Note: every value here is a machine-learned estimate of the named method's result; none was calculated or measured. Some random noise has been added.

The ML-HSE06 functional places the pair binding strength (energy by which the neutral pair lies below its separate neutral constituents) for an extra S atom between lattice sites next to one H atom in an interstitial position in cuprite Cu2O at about 2.4 eV.
Method: ML-HSE06; property: pair binding strength (energy by which the neutral pair lies below its separate neutral constituents); structure: the Li interstitial as a nearest neighbour of Bi substituting for Si in SiGe, ordered as zinc blende (the real alloy is random); value: about 0.22 eV.
Evaluating the complex binding energy (sum of the two neutral formation energies minus that of the neutral pair) for C containing Be on a host lattice site and a single Mo interstitial as nearest neighbours with ML-HSE06 gives 7.7 eV.
In ML-r2SCAN+rVV10, the separation energy per unit area (after relaxation, impurity kept on the side that minimizes the energy) associated with Au(111) on Ga2O3(11-20) (corundum structure) with 1.3e15 atoms/cm² of N where the two meet (remark: this method failed a lab check: a work of adhesion's change between two substrates) is about 0.6 J/m2.
Note on a vacancy decorated with two In on adjacent substitutional sites in Ge after capturing the Pt interstitial (remark: all defects neutral): incremental interstitial binding energy with ML-HSE06 is 2.7 eV.
For a pair of adjacent defects in In0.5Ga0.5As, with In and Ga in alternate (001) planes (the real alloy is mostly random) comprising substitutional Ti on the In site and one Ge atom in place of a host In atom, the pair binding energy (neutral charge states, negative if unbound) expected from ML-HSE06 is about 0.1 eV.
We consider germanium containing the N interstitial attached to the PV cluster (remark: all defects neutral), for which the ML-HSE06 interstitial trapping energy is 3.30 eV.
The ML-r2SCAN prediction for the segregation energy of one Cr atom in an interstitial position at the boundary between SiGe(001) and a film of Na (remark: an idealized interface) is about -1.1 eV.
The predicted binding energy (energy released when two neutral defects form a neutral pair) for the nearest-neighbour pair of one Ga atom in place of a host Ge atom and an extra Zn atom between lattice sites in germanium, using ML-HSE06, is about 0.87 eV.
